Estimates, from a fitted model

Each compound, then its ML-estimated volume per atom [Å³/atom]
Rb2Al2Ge3H4O12 = 13.23
C4O2FN2I = 16.27
Rb3Ga4FeOF16 = 14.27
KSmMnSe3 = 28.4
Cs3Co2Cl9 = 29.2
BBa7Br3O7 = 23.9
Si0.98Ge0.02O2 = 12.92
KSbGe2S6 = 25.3
CoS1.6O0.4 = 13.89
Zn3I2Cl8 = 29.2
Pb2Ba(AsO4)2 = 15.43
SrSc2Cu3Rh2O10 = 11.03
Nd2GaAgSe5 = 24.3
Eu2Cu2O5 = 12.64
V2Ti (I4/mmm) = 15.28
Sm15Cr44Ni52 = 14.34
HfCuAl = 16.21
Lu3Ho5Se12 (#1) = 25.7
Cd3TaP3O = 22.2
La3Mg3GeH11 = 12.49
Rb2SbCl5 = 31.8
RbEuI3 = 46.0
LiGe4AlO10 = 12.39
Tl3Si2S8I = 26.7
BaZrH4NF7 = 11.81
NaSrP = 25.5
Ba2NbAlO6 = 12.74
OSc4Cu2N4 = 12.00
BeEuO5Tm2 = 12.15
FeC0.19O0.81 (#225) = 10.10
MnPdF6 = 12.61
H2C5Cl = 11.89